Machine-learning estimates, not calculations

1. orthorhombic Ga (001) on a trigonal Ag2BaS2 (0001) substrate: ML-r2SCAN+rVV10 (remark: this method failed a lab check: work of separation) work of interfacial separation 1.17 J/m²
2. cubic BaZrO3 (110) on a cubic AlSb (110) substrate: ML-r2SCAN+rVV10 work of interfacial separation 1.63 J/m²
3. cubic NaF (100) on a rhombohedral CuRhO2 (10-11) substrate: ML-r2SCAN+rVV10 work of interfacial separation 0.38 J/m²
4. tetragonal InGaAs2 (112) [zincblende (110)] on an orthorhombic LaScO3 (100) substrate: ML-r2SCAN+rVV10 work of interfacial separation 1.32 J/m²
5. hexagonal Ti2AlN (0001) on a cubic VH2 (111) substrate: ML-r2SCAN+rVV10 work of interfacial separation 4.64 J/m²
6. hexagonal NbSi2 (0001) on a hexagonal K3As (0001) substrate: ML-r2SCAN+rVV10 (remark: this method failed a lab check: work of separation) work of interfacial separation 0.72 J/m²
7. Au(001) on TiAl-ended Ti3AlN(001) (antiperovskite structure): ML-r2SCAN+rVV10 (remark: this method has passed no lab check, and failed one on pairs that react) work of separation (WoS) 3.18 J/m²
8. cubic Fe3O4 (100) on a tetragonal MnIr (110) substrate: ML-r2SCAN+rVV10 work of interfacial separation 2.72 J/m²
9. tetragonal ZnF2 (100) on a hexagonal BaNiO3 (11-20) substrate: ML-r2SCAN+rVV10 work of interfacial separation 1.44 J/m²
10. Sr (001) bonded to Sn-terminated Zr2SnC (0001) (211 MAX type): ML-r2SCAN+rVV10 (remark: this method has passed no lab check, and failed one on pairs that react) work of separation (WoS) 2.04 J/m²
11. Fm-3m Ca(110) on Fm-3m Rb2PtCl6(110): ML-r2SCAN+rVV10 (remark: this method failed a lab check: work of separation) work of interfacial separation 3.31 J/m²
12. hexagonal ZrB2 (10-11) on a cubic Cu (110) substrate: ML-r2SCAN+rVV10 work of interfacial separation 3.34 J/m²
13. cubic Ta (110) on a rhombohedral SmSI (0001) substrate: ML-r2SCAN+rVV10 (remark: this method failed a lab check: work of separation) work of interfacial separation 0.78 J/m²
14. cubic HfN (100) on a tetragonal BaHI (001) substrate: ML-r2SCAN+rVV10 (remark: this method failed a lab check: work of separation) work of interfacial separation 0.52 J/m²
15. tetragonal AgLaOS (001) on a cubic GeTe (100) substrate: ML-r2SCAN+rVV10 work of interfacial separation 0.94 J/m²
16. hexagonal Hf (0001) on a hexagonal Co (10-10) substrate: ML-r2SCAN+rVV10 work of interfacial separation 4.71 J/m²
17. Ce (111) bonded to ZnGa2O4 (001) (spinel type): ML-r2SCAN+rVV10 (remark: this method failed a lab check: a work of adhesion's change between two substrates) work of separation (WoS) 2.05 J/m²
18. orthorhombic Ta3N5 (110) on an orthorhombic ZnGeN2 (010) substrate: ML-r2SCAN+rVV10 work of interfacial separation 1.69 J/m²
19. P212121 As2O5(100) on P4/nmm TmOI(001): ML-r2SCAN+rVV10 work of interfacial separation 0.28 J/m²
20. orthorhombic Nb2C (100) on a tetragonal GdVO4 (100) substrate: ML-r2SCAN+rVV10 (remark: this method failed a lab check: work of separation) work of interfacial separation 1.96 J/m²
21. P6/mmm NbB2(0001) on P63/mmc Zr(0001): ML-r2SCAN+rVV10 work of interfacial separation 7.52 J/m²
22. hexagonal SrPd5 (10-10) on an orthorhombic Cu3Sn (001) substrate: ML-r2SCAN+rVV10 work of interfacial separation 3.12 J/m²
23. hexagonal Ni3N (0001) on a hexagonal NbSe2 (0001) substrate: ML-r2SCAN+rVV10 work of interfacial separation 1.99 J/m²
24. Im-3m V(110) on P63mc CdS(11-20): ML-r2SCAN+rVV10 (remark: this method failed a lab check: work of separation) work of interfacial separation 2.56 J/m²